Machine-learning estimates for possibly hypothetical materials (not calculations).

A H interstitial defect in ScNb<sub>7</sub>O<sub>12</sub> (space group P2<sub>1</sub>/c, no. 14) (in the growth that favours it most) was studied in ML-r2SCAN with HSE06 band edges (remark: further charges may be stable), where its defect formation energy at mid-gap equals 0.21 eV.

A substitutional Na impurity at the Gd site in GdBS<sub>3</sub> (space group Pna2<sub>1</sub>, no. 33) was studied in an ML model of the study of a defect (r2SCAN+rVV10, against HSE06's band edges, with one trapped carrier's self-interaction removed) (remark: further charges may be stable), where its E<sub>form</sub> (mid-gap Fermi level, growth conditions favoring the defect) equals 0.41 eV.

A substitutional Mg impurity at the Ta site in Ca<sub>3</sub>Ta<sub>2</sub>O<sub>8</sub> (space group Cmce, no. 64) (in the growth that favours it most) was studied in ML-r2SCAN with HSE06 band edges (remark: further charges may be stable), where its defect formation energy at mid-gap equals 2.89 eV.

Within an ML model of the study of a defect (r2SCAN+rVV10, against HSE06's band edges), a substitutional P impurity at the S site in BaTmCuS<sub>3</sub> (space group Pnma, no. 62) (remark: further charges may be stable) is found to have an E<sub>form</sub> (mid-gap Fermi level, growth conditions favoring the defect) of 1.24 eV.

Al on Mg's site in Mg2Ge (space group Fm-3m) (in the growth that favours it most) was studied in ML-r2SCAN with HSE06 band edges (remark: further charges may be stable), where its defect formation energy at mid-gap equals 0.18 eV.

Within an ML model of the study of a defect (r2SCAN, against HSE06's band edges), interstitial Mg in YSc3O6 (space group P21/m) (remark: further charges may be stable) is found to have an E<sub>form</sub> (mid-gap Fermi level, growth conditions favoring the defect) of -1.28 eV.

A substitutional As impurity at the O site in Bi<sub>2</sub>Si<sub>3</sub>O<sub>9</sub> (space group P6<sub>3</sub>/m, no. 176) (in the growth that favours it most) was studied in ML-r2SCAN with HSE06 band edges (remark: further charges may be stable), where its defect formation energy at mid-gap equals 4.08 eV.

Within ML-r2SCAN with HSE06 band edges, a Zn antisite on the Cd site in ordered Cd<sub>0.5</sub>Zn<sub>0.5</sub>As<sub>2</sub> (space group Pc, no. 7) (in the growth that favours it most) (remark: further charges may be stable) is found to have a defect formation energy at mid-gap of -0.03 eV.

Within an ML model of the study of a defect (r2SCAN+rVV10, against HSE06's band edges, with one trapped carrier's self-interaction removed), a substitutional Er impurity at the Ga site in AgMg<sub>2</sub>GaTe<sub>4</sub> (space group I-42m, no. 121) (remark: further charges may be stable) is found to have an E<sub>form</sub> (mid-gap Fermi level, growth conditions favoring the defect) of 1.30 eV.

A substitutional N impurity at the S site in SnS<sub>2</sub> (space group P6<sub>3</sub>mc, no. 186) (in the growth that favours it most) was studied in ML-r2SCAN+rVV10 with HSE06 band edges (remark: further charges may be stable), where its defect formation energy at mid-gap equals 3.15 eV.

Within ML-r2SCAN+rVV10 with HSE06 band edges, a H interstitial defect in GeO (space group Pca2<sub>1</sub>, no. 29) (in the growth that favours it most) (remark: further charges may be stable) is found to have a defect formation energy at mid-gap of 1.70 eV.

A Co interstitial defect in PdSe (space group P4<sub>2</sub>/m, no. 84) was studied in an ML model of the study of a defect (r2SCAN, against HSE06's band edges) (remark: further charges may be stable), where its E<sub>form</sub> (mid-gap Fermi level, growth conditions favoring the defect) equals 0.36 eV.

Within an ML model of the study of a defect (r2SCAN+rVV10, against HSE06's band edges), F on Se's site in In2TeSe4 (space group I4/m) (remark: further charges may be stable) is found to have an E<sub>form</sub> (mid-gap Fermi level, growth conditions favoring the defect) of 1.23 eV.

Within ML-r2SCAN with HSE06 band edges, a substitutional Co impurity at the Li site in ordered LiTa<sub>0.25</sub>Nb<sub>0.75</sub>O<sub>3</sub> (space group R3, no. 146) (in the growth that favours it most) (remark: further charges may be stable) is found to have a defect formation energy at mid-gap of -0.99 eV.

Within an ML model of the study of a defect (r2SCAN, against HSE06's band edges), an Al interstitial defect in orthorhombic Zr<sub>3</sub>N<sub>4</sub> (remark: further charges may be stable) is found to have an E<sub>form</sub> (mid-gap Fermi level, growth conditions favoring the defect) of 2.07 eV.

Within ML-r2SCAN with HSE06 band edges, a substitutional Al impurity at the Mg site in Ca<sub>3</sub>MgW<sub>2</sub>O<sub>9</sub> (space group P-3m1, no. 164) (in the growth that favours it most) (remark: further charges may be stable) is found to have a defect formation energy at mid-gap of 0.13 eV.

Within an ML model of the study of a defect (r2SCAN, against HSE06's band edges), a Ni interstitial defect in BaSn<sub>3</sub>O<sub>4</sub> (space group P-62c, no. 190) (remark: further charges may be stable) is found to have an E<sub>form</sub> (mid-gap Fermi level, growth conditions favoring the defect) of 1.93 eV.

Within ML-r2SCAN with HSE06 band edges, a substitutional F impurity at the O site in ZnSnO<sub>3</sub> (space group R-3, no. 148) (in the growth that favours it most) (remark: further charges may be stable) is found to have a defect formation energy at mid-gap of -1.04 eV.

Within ML-r2SCAN+rVV10 with HSE06 band edges, Ca vacancy in AgCa2InTe4 (space group I-42m) (in the growth that favours it most) (remark: further charges may be stable) is found to have a defect formation energy at mid-gap of 0.99 eV.

Ir on Ge's site in In4GeS4 (space group Pa-3) was studied in an ML model of the study of a defect (r2SCAN, against HSE06's band edges, with one trapped carrier's self-interaction removed) (remark: further charges may be stable), where its E<sub>form</sub> (mid-gap Fermi level, growth conditions favoring the defect) equals 2.99 eV.

A substitutional S impurity at the N site in Li<sub>6</sub>NBr<sub>3</sub> (space group Ibca, no. 73) (in the growth that favours it most) was studied in ML-r2SCAN with HSE06 band edges (remark: further charges may be stable), where its defect formation energy at mid-gap equals -0.07 eV.

Within an ML model of the study of a defect (r2SCAN, against HSE06's band edges), an Al interstitial defect in SrTiO<sub>3</sub> (space group Pm-3m, no. 221) (remark: further charges may be stable) is found to have an E<sub>form</sub> (mid-gap Fermi level, growth conditions favoring the defect) of -0.68 eV.

A native F interstitial in Rb<sub>2</sub>NaGaF<sub>6</sub> (space group Fm-3m, no. 225) (in the growth that favours it most) was studied in ML-r2SCAN with HSE06 band edges (remark: further charges may be stable), where its defect formation energy at mid-gap equals 1.43 eV.

Within ML-r2SCAN+rVV10 with HSE06 band edges, Al on Zn's site in Cd3ZnTe4 (space group I-42m) (in the growth that favours it most) (remark: further charges may be stable) is found to have a defect formation energy at mid-gap of -0.14 eV.

Within ML-r2SCAN with HSE06 band edges, a substitutional F impurity at the O site in AlTaO<sub>4</sub> (space group P2/c, no. 13) (in the growth that favours it most) (remark: further charges may be stable) is found to have a defect formation energy at mid-gap of -0.79 eV.

A substitutional C impurity at the P site in RuP<sub>3</sub> (space group P-1, no. 2) (in the growth that favours it most) was studied in ML-r2SCAN with HSE06 band edges (remark: further charges may be stable), where its defect formation energy at mid-gap equals 2.01 eV.

A H interstitial defect in BeTe (space group P6<sub>3</sub>mc, no. 186) (in the growth that favours it most) was studied in ML-r2SCAN with HSE06 band edges (remark: further charges may be stable), where its defect formation energy at mid-gap equals 1.64 eV.

Within ML-r2SCAN with HSE06 band edges, a H interstitial defect in ZrO<sub>2</sub> (space group P2<sub>1</sub>/c, no. 14) (in the growth that favours it most) (remark: further charges may be stable) is found to have a defect formation energy at mid-gap of 0.73 eV.

A substitutional P impurity at the Si site in Ba<sub>2</sub>TiSi<sub>2</sub>O<sub>8</sub> (space group P4bm, no. 100) (in the growth that favours it most) was studied in ML-r2SCAN with HSE06 band edges (remark: further charges may be stable), where its defect formation energy at mid-gap equals -0.58 eV.

A substitutional Pr impurity at the Y site in Y<sub>3</sub>MnGaS<sub>7</sub> (space group P6<sub>3</sub>, no. 173) (in the growth that favours it most) was studied in ML-r2SCAN+rVV10 with HSE06 band edges (remark: further charges may be stable), where its defect formation energy at mid-gap equals 0.06 eV.

Within ML-r2SCAN+rVV10 with HSE06 band edges, a calcium vacancy (V_Ca) in lithium calcium uranium sulfide (Li2Ca2US6) (space group C2/m) (in the growth that favours it most) (remark: further charges may be stable) is found to have a defect formation energy at mid-gap of 1.72 eV.

Within an ML model of the study of a defect (r2SCAN+rVV10, against HSE06's band edges), interstitial H in Sb2Se3 (space group Pnma) (remark: further charges may be stable) is found to have an E<sub>form</sub> (mid-gap Fermi level, growth conditions favoring the defect) of 1.07 eV.